Predictions of a model fitted to DFT for known or invented materials (not calculations)

Within ML-r²SCAN+rVV10 with HSE06 band edges, phosphorene monolayer in contact with Sb (0001) (remark: this method failed a lab check) is found to have a barrier height ΦBn of 0.54 eV.
Within ML-r²SCAN+rVV10 with HSE06 band edges, MoSSe monolayer (Se side down) in contact with Pb (111) (remark: this method failed a lab check) is found to have a barrier height ΦBn of 0.60 eV.